{"compound": "K4Mg3F10", "space_group": "#139", "method": "ML-r²SCAN", "enthalpy of formation [eV per atom]": -3.5}
{"compound": "CsBe4As3", "space_group": "#158", "system": "(10-14) facet", "method": "ML-r²SCAN+rVV10", "surface energy σ [J/m²]": 0.5}